# Learned estimates of DFT results for materials that may not exist

Ca9Zn6Cu5Sn10 [Pnma, no. 62]; ML-r2SCAN; formation energy per atom -0.51 eV/atom
Ta2O5 [Cm], W on Ta's site; ML-r2SCAN with HSE06 band edges (remark: further charges may be stable); acceptor ionization energy (0/-1) 4.36 eV
Sr2Cu4TiGe3 [P-4m2]; ML-r2SCAN; estimated band gap 0.00 eV
RbSmZnTe3(010) [Cmcm, no. 63]; ML-r2SCAN+rVV10; surface formation energy 0.27 J/m^2